Estimated by a model fitted to DFT

* ZrO2 (P21/c), Se_O with a neighbouring V_O in the +2 charge state, monoclinic: ML-estimated r2SCAN hopping barrier for long-range diffusion 2.51 eV
* GeO2 (P42/mnm), migration of interstitial molybdenum, rutile, charge +2: ML-estimated HSE06 migration barrier 1.8 eV